Within ML-DFT (r2SCAN), Zr2ScAuC [No. 123] is found to have a σ_abs/V for a small spherical nanoparticle in water at λ = 700–1350 nm of 5.4 μm²/μm³.
Within ML-DFT (r2SCAN), Y2InFeNi3Au [No. 65] is found to have a σ_abs/V for a small spherical nanoparticle in water at λ = 700–1350 nm of 5.0 μm²/μm³.
Sc9Al6Ge2Pd7Se [No. 8] was studied in ML-DFT (r2SCAN), where its σ_abs/V for a small spherical nanoparticle in water at λ = 700–1350 nm equals 5.2 μm²/μm³.
Within ML-DFT (r2SCAN), PdRu8Zn2 [No. 12] is found to have a σ_abs/V for a small spherical nanoparticle in water at λ = 700–1350 nm of 2.1 μm²/μm³.
Ni2GaMg3 [P4/mmm] was studied in ML-DFT (r2SCAN), where its σ_abs/V for a small spherical nanoparticle in water at λ = 700–1350 nm equals 3.7 μm²/μm³.
Within ML-DFT (r2SCAN), Ca2PdAu3Al4 [No. 115] is found to have a σ_abs/V for a small spherical nanoparticle in water at λ = 700–1350 nm of 3.8 μm²/μm³.
Within ML-DFT (r2SCAN), La3Ti2Ga3 [No. 63] is found to have a σ_abs/V for a small spherical nanoparticle in water at λ = 700–1350 nm of 4.8 μm²/μm³.
Within ML-DFT (r2SCAN), Ca5TaRu6 [Immm] is found to have a σ_abs/V for a small spherical nanoparticle in water at λ = 700–1350 nm of 6.0 μm²/μm³.
CoMg7 [No. 225] was studied in ML-DFT (r2SCAN), where its σ_abs/V for a small spherical nanoparticle in water at λ = 700–1350 nm equals 2.7 μm²/μm³.
Sr9Ca2Mg5Zn14Cu3 [No. 8] was studied in ML-DFT (r2SCAN), where its σ_abs/V for a small spherical nanoparticle in water at λ = 700–1350 nm equals 4.5 μm²/μm³.
SrLaSe2 [P63/mmc] was studied in ML-r2SCAN+rVV10, where its σ_abs/V for a small spherical nanoparticle in water at λ = 700–1350 nm equals 24 μm²/μm³.
Pt2AuIn [No. 123] was studied in ML-DFT (r2SCAN), where its σ_abs/V for a small spherical nanoparticle in water at λ = 700–1350 nm equals 3.6 μm²/μm³.